Calculated results with some random noise added

| crystal | symmetry | system | functional | remark | result |
|---|---|---|---|---|---|
| Si-I | - | substitutional Te on the Si sublattice paired with a N interstitial | approximate HSE06 | - | binding energy for all-neutral constituents 1.1 eV |
| alpha-quartz SiO2 | - | Ga-on-Si substitution directly beside S occupying one O site | approximate HSE06 | - | charge transition level (+1/0) below the conduction band minimum 5.05 eV |
| BAs | F-43m | interstitial K atoms [+1], zinc-blende | approximate r2SCAN | - | rate-limiting migration barrier (in all three dimensions) 1.38 eV |
| cubic Y2O3 | Ia-3 | F substituting for O and Hf on the Y sublattice on neighbouring sites | approximate HSE06 | - | stabilization energy of the pair in F_O(-1) + Hf_Y(0) → F_O–Hf_Y(-1) 0.3 eV |
| diamond | - | S on C's site next to Si on C's site | approximate HSE06 | - | charge transition level (+1/0) below the conduction band minimum 2.02 eV |
| CaF2 | Fm-3m | La_Ca-F_i complex | approximate HSE06 | - | fixed-charge binding energy for La_Ca(+1) + F_i(0) → La_Ca–F_i(+1) -0.01 eV |
| LiTaO3 | R3c | interstitial P diffusion, rhombohedral, charge +3 | approximate HSE06 | - | migration barrier (within the (0 0 1) plane) 3.82 eV |
| zinc-blende InP | F-43m | complex of a missing In atom and a vacant P site | approximate HSE06 | - | 0/-2 charge-state transition energy above the VBM 0.83 eV |
| germanium | - | S_Ge-Si_Ge pair | approximate HSE06 | - | binding energy of the 0 complex -0.29 eV |
| HfZrO4 | Pc | La_Hf substitutional defect immediately neighbouring a vacancy on the O sublattice, an ordered alloy | approximate HSE06 | - | binding energy for La_Hf(-1) + v_O(+1) → La_Hf–v_O(0) 1.25 eV |
| α-Al2O3 | - | La substituting for Al paired with Ti on the Al sublattice at nearest-neighbour distance | approximate HSE06 | - | transition level above valence band (-1/-2) 7.58 eV |
| 4H-SiC | P63mc | nearest-neighbour configuration of Si occupying one C site and one H atom in an interstitial position | approximate HSE06 | - | binding energy at E_F = mid-gap 0.54 eV |
| monoclinic ZrO2 | - | N on O's site next to Y on Zr's site | approximate HSE06 | N_O–Y_Zr(+6) has rearranged away from the named sites; the host may rearrange around N_O–Y_Zr(+6); N_O–Y_Zr(+6) may not be converged; the host may rearrange around Y_Zr(+1) | binding energy (Fermi level at the host's own trapped hole's level) 1.53 eV |
| HfO2 | Pca21 | complex of a La atom occupying a Hf site and a vacancy on the O site | approximate HSE06 | the host may rearrange around La_Hf(+2) | Fermi-level-dependent binding energy at the host's own trapped hole's level 0.92 eV |
| zinc-blende CdTe | - | nearest-neighbor pair of a Te vacancy and P at a Te site | approximate HSE06 | - | binding energy associated with P_Te(-1) + v_Te(+2) → P_Te–v_Te(+1) 0.98 eV |
| rutile GeO2 | - | Nb_Ge + V_Ge complex, q = -3 | approximate r2SCAN | - | migration barrier (along [0 0 1]) 4.27 eV |
| beta-Ga2O3 | C2/m | 1NN complex of Li on the Ga sublattice with a single Be atom replacing Ga | approximate HSE06 | - | ε(-1/-2) above the valence band maximum 2.13 eV |
| wurtzite GaN | P63mc | As on N's site next to Li on Ga's site | approximate HSE06 | As_N–Li_Ga can rearrange into a lower defect | transition level above valence band (0/-1) 1.03 eV |
| 2H-WSe2 | P63/mmc | Cl_Se substitution next to Ta in place of one W atom | approximate HSE06 | - | binding energy (positive if they attract) (Fermi level at the valence band's top) 0.83 eV |
| β-Si3N4 | - | S substituting N and migrating via a N vacancy [+2] | approximate HSE06 | - | hopping barrier for long-range diffusion (in all three dimensions) 5.23 eV |
| wurtzite BeO | - | complex of the Be vacancy and an O vacancy | approximate HSE06 | v_Be–v_O(-4) is lower with its parts further apart; v_Be–v_O(-4) may not be converged | complex binding energy, v_Be(-2) + v_O(-2) → v_Be–v_O(-4) -1.78 eV |
| hexagonal La2O3 | - | strontium substituting for lanthanum paired with substitutional zirconium on the lanthanum sublattice | approximate HSE06 | a level of Zr_La(0) may be missing | binding energy, neutral complex from neutral partners 4.67 eV |
| bulk 2H-WS2 | - | vacant S site with a vacancy left by a missing W atom as its nearest neighbour | approximate HSE06 | - | fixed-charge binding energy for v_S(0) + v_W(-2) → v_S–v_W(-2) 1.71 eV |
| bixbyite In2O3 | - | Si at an In site paired with Ti substituting for In | approximate HSE06 | - | binding energy (attraction positive) for Si_In(+1) + Ti_In(+1) + h⁺ → Si_In–Ti_In(+3) -0.22 eV |